ML-r²SCAN gives MgRhSi2 (P4/mmm) an intraband plasma frequency of 5.97 eV. ML-r²SCAN predicts that NbV5Pd14RuRh4 (P4/mbm) has an intraband plasma frequency of 3.04 eV. ML-r²SCAN gives ErRhSi (Pnma) an intraband plasma frequency of 3.11 eV. ML-r²SCAN predicts that WAg2Rh (Amm2) has an intraband plasma frequency of 4.74 eV. ML-r²SCAN predicts that Ca6NiIn (P2_1/m) has an intraband plasma frequency of 2.17 eV. ML-r²SCAN gives ZrMn5 (Cmmm) an intraband plasma frequency of 2.61 eV. ML-r²SCAN gives CuPtSb (F-43m) an intraband plasma frequency of 7.81 eV. ML-r²SCAN gives Mg2Ag9Zn (P4/mmm) an intraband plasma frequency of 7.91 eV. ML-r²SCAN predicts that Cu2AuNi3 (Cmmm) has an intraband plasma frequency of 5.49 eV. ML-r²SCAN predicts that Ca2NiSn8 (P4/mmm) has an intraband plasma frequency of 4.49 eV. ML-r2SCAN+rVV10 gives La4MnPTe2 (P2/m) an intraband plasma frequency of 1.91 eV. ML-r²SCAN gives Sr6MgAg5 (P6_3mc) an intraband plasma frequency of 3.21 eV. ML-r²SCAN predicts that LaPt6B2 (R-3m) has an intraband plasma frequency of 4.17 eV. ML-r²SCAN gives V10Ag (C2/m) an intraband plasma frequency of 3.02 eV. ML-r²SCAN gives Eu3AuSi4 (Pmmn) an intraband plasma frequency of 1.81 eV. ML-r²SCAN gives SrCo4P8 (I4/mmm) an intraband plasma frequency of 2.93 eV. ML-r²SCAN gives HfTi2CN2 (P-3m1) an intraband plasma frequency of 5.93 eV. ML-r²SCAN predicts that HfZrFAs (P2_1/m) has an intraband plasma frequency of 2.21 eV. ML-r²SCAN predicts that SrCa2Rh6 (P6/mmm) has an intraband plasma frequency of 3.90 eV. ML-r²SCAN predicts that Fe4Rh5Pt (P4/mmm) has an intraband plasma frequency of 4.87 eV. ML-r²SCAN gives Sc3Cu4Au (P-3) an intraband plasma frequency of 3.18 eV. ML-r²SCAN predicts that CaTi2Te4Pt3 (I-4m2) has an intraband plasma frequency of 1.31 eV. ML-r2SCAN+rVV10 predicts that Mg7Sb3Co2 (I4/mmm) has an intraband plasma frequency of 2.37 eV. ML-r²SCAN predicts that AlRh3Se5 (P2/m) has an intraband plasma frequency of 1.35 eV.